Surrogate-model predictions

| Crystal | Theory | Remark | Work of separation [J/m²] |
|---|---|---|---|
| Fm-3m Co2MnSi(110) on Fm-3m LiBr(100) | ML-estimated r²SCAN+rVV10 | this method failed a lab check: work of separation | 0.4 |
| film of body-centered cubic W(110) on monoclinic Ni$_{3}$Sn$_{4}$(20$\bar{1}$) | ML-estimated r²SCAN+rVV10 | - | 3.39 |
| Pm-3n Nb3Sn(100) on R-3m Sb(0001) | ML-estimated r²SCAN+rVV10 | - | 2.1 |
| film of tetragonal Mo$_{3}$B$_{2}$(100) on triclinic Fe$_{3}$Al$_{2}$Si$_{3}$(001) | ML-estimated r²SCAN+rVV10 | this method failed a lab check: work of separation | 5.46 |
| Cu3Au(111) on Zr-ended CaZrO3(010) (orthorhombic perovskite structure) | ML-estimated r²SCAN+rVV10 | this method failed a lab check: a work of adhesion's change between two substrates | 1.16 |
| Fe(110) coating on CaF$_{2}$(110) (fluorite type) | ML-estimated r²SCAN+rVV10 | this method failed a lab check: a work of adhesion's change between two substrates | 0.58 |
| film of tetragonal Fe$_{2}$B(211) on tetragonal Bi$_{2}$O$_{2}$Se(103) | ML-estimated r²SCAN+rVV10 | this method failed a lab check: work of separation | 1.58 |
| P6/mmm CoSn(10-10) on Pna21 LiB3O5(210) | ML-estimated r²SCAN+rVV10 | this method failed a lab check: work of separation | 0.96 |
| film of CsCl-type TbMg(100) on kesterite-type Cu$_{2}$ZnSnS$_{4}$(001) | ML-estimated r²SCAN+rVV10 | this method failed a lab check: work of separation | 3.57 |
| I4/mcm CuAl2(211) on Fm-3m Rh(111) | ML-estimated r²SCAN+rVV10 | - | 4.64 |
| film of hexagonal ZrB$_{2}$(11$\bar{2}$0) on ferroelectric orthorhombic HfO$_{2}$(100) | ML-estimated r²SCAN+rVV10 | this method failed a lab check: work of separation | 2.32 |
| film of cubic NbO(110) on orthorhombic ZrSi(001) | ML-estimated r²SCAN+rVV10 | - | 2.11 |
| film of tetragonal Y$_{2}$BiO$_{2}$(001) on hexagonal WN(0001) | ML-estimated r²SCAN+rVV10 | - | 4.72 |
| R-3m RbDyO2(10-14) on I41/a AgTcO4(001) | ML-estimated r²SCAN+rVV10 | - | 0.81 |
| P63/mmc La(0001) on Pbcn CaB2O4(001) | ML-estimated r²SCAN+rVV10 | this method failed a lab check: work of separation | 0.71 |
| film of tetragonal ZrSiS(001) on hcp Er(10$\bar{1}$0) | ML-estimated r²SCAN+rVV10 | - | 2.22 |
| Pb(111) coating on ZrN(001) (rock salt type) | ML-estimated r²SCAN+rVV10 | this method has passed no lab check, and failed one on pairs that react | 1.22 |
| film of cubic KZnF$_{3}$(110) on rhombohedral NaLuS$_{2}$(10$\bar{1}$4) | ML-estimated r²SCAN+rVV10 | - | 0.68 |
| film of orthorhombic YSi(010) on post-perovskite CaPtO$_{3}$(010) | ML-estimated r²SCAN+rVV10 | this method failed a lab check: work of separation | 4.65 |
| film of wurtzite-kesterite Ag$_{2}$ZnSiS$_{4}$(010) on rhombohedral NaRhO$_{2}$(10$\bar{1}$4) | ML-estimated r²SCAN+rVV10 | - | 0.95 |
| film of orthorhombic AuSn$_{4}$(010) on cubic BaSnO$_{3}$(100) | ML-estimated r²SCAN+rVV10 | this method failed a lab check: work of separation | 0.93 |
| P63mc MoN(11-20) on Pnma LaCrO3(110) | ML-estimated r²SCAN+rVV10 | this method failed a lab check: work of separation | 2.48 |
| film of CsCl-type YAg(111) on SiC(110) [F$\bar{4}$3m] | ML-estimated r²SCAN+rVV10 | this method failed a lab check: work of separation | 2.84 |
| Ag(111) on Sc-ended ScB2(11−21) (aluminium diboride structure) | ML-estimated r²SCAN+rVV10 | this method has passed no lab check, and failed one on pairs that react | 1.75 |